Machine-learning estimates, not calculations

With ML-predicted HSE06, we obtain for a complex of carbon in place of one hafnium atom and calcium substituting for hafnium in polar orthorhombic HfO2 a pair binding energy for a Fermi level at the host's own trapped hole's level of 1.31 eV.
Calculations on interstitial Be next to interstitial Ga in wurtzite GaN [P63mc] with ML-predicted HSE06 yield a reaction energy gain for Be_i(+2) + Ga_i(+1) + e⁻ → Be_i–Ga_i(+2) of 0.09 eV.
Calculations on a single Mo atom replacing In adjacent to substitutional Be on the In site in bixbyite In2O3 [Ia-3] with ML-estimated HSE06 yield a binding energy with the Fermi level at the conduction band's bottom of 0.75 eV.
Calculations on the Sn_B-Sr_B pair in bulk hexagonal BN with estimated HSE06 yield a binding energy of the pair in charge state -1 of 0.94 eV.